ML-r²SCAN+rVV10 with HSE06 band edges predicts that monolayer GaS on Sn(100) (remark: this method failed a lab check) has an n-type SBH of 0.7 eV.

ML-DFT (r2SCAN) gives WMg3N4 (space group P-43m) (temperature: 300) an average LTC at 300 K excluding isotope scattering, from r2SCAN Boltzmann transport calculations of 57 W/mK.

ML-DFT (r2SCAN) gives the a-SiO2/a-HfO2 interface with P–Zr oxide interlayer (cation ratio 50:50) (remark: a learned potential made the glass; this method failed a lab check; the HfO2 is largely crystalline) a gate threshold voltage shift of -0.29 V.

ML-r²SCAN+rVV10 gives BeLu7Na7Si2O19 (space group I-42d) a shear modulus μ of 60 GPa.

ML-r²SCAN+rVV10 on a learned potential's paths predicts that Cd migration by the vacancy mechanism in CdGa2SnP4 (space group I-42m) (charge: 2, path: the easiest) has a migration energy of 1.6 eV.

ML-DFT (r2SCAN) predicts that amorphous Si–Ca–O–N (26.3 at.% Si, 12.4 at.% Ca, 54 at.% O and 7.4 at.% N) (remark: a learned potential made the glass) has a static dielectric constant of 8.

ML-DFT (r2SCAN) gives CdRb2GeTe4 (space group Fddd) an optical dielectric constant calculated with r2SCAN of 5.7.

ML-DFT-PBEsol predicts that Al2Pd7Mn (space group I4/mmm) has a resistivity ρ at 300 K of 11 micro-ohm cm.

ML-DFT (r2SCAN) gives the (0001) facet of B13O3N12 (space group P-3m1) an ionization energy of 6.0 eV.

ML-DFT (r2SCAN) predicts that a neutral vacancy on the tellurium sublattice in CuNdSTe (space group P4/nmm) (in the tellurium-rich limit) has an E_f of 2.7 eV.

ML-r²SCAN with hybrid band edges gives a Nb0.8Ti0.2O2.06N0.23 gate dielectric on Ge7Sn (remark: a learned potential made the glass; this method failed a lab check) an electron injection barrier of 1.3 eV.

ML-DFT (r2SCAN) predicts that the (210) facet of TiCaO3 (space group Pmc21) has an ionization energy of 6.6 eV.

ML-HSEsol gives InO (space group Pnnm) a static dielectric constant of 11.

ML-DFT (r2SCAN) gives the (001) facet of Tm2CaS4 (space group Pnma) (remark: 4f levels left out) an ionization energy of 6.3 eV.

ML-r²SCAN with HSE06 band edges predicts that a fluorine-for-oxygen substitution in Ca3GeO (space group Pm-3m) (growth conditions giving the lowest defect formation energy) (remark: further charges may be stable) has a defect formation energy at mid-gap of 0.5 eV.

ML-r²SCAN+rVV10 predicts that the single-layer HfSe2/Cu(111) interface has an unrelaxed W_sep of 0.9 J/m2.